Estimated by a model fitted to DFT

ML-HSE06 predicts that the Cl_N-Ta_B complex in h-BN has a binding energy evaluated at the conduction band's bottom of 2.99 eV.
estimated HSE06 predicts that interstitial Cr beside a Nb_Hf substitution in monoclinic HfO2 [P21/c] has an energy lowering upon pairing, Nb_Hf(-1) + Cr_i(-2) → Nb_Hf–Cr_i(-3) of 0.14 eV.